Machine-learning estimates, not calculations

| Compound | Functional | Remark | Work of separation [J/m²] |
|---|---|---|---|
| tetragonal K2PtCl4(111)/orthorhombic MgGeN2(100) interface | estimated r²SCAN+rVV10 | - | 0.71 |
| cubic SmRh(110)/cubic Si(110) interface | estimated r²SCAN+rVV10 | this method failed a lab check: work of separation | 2.82 |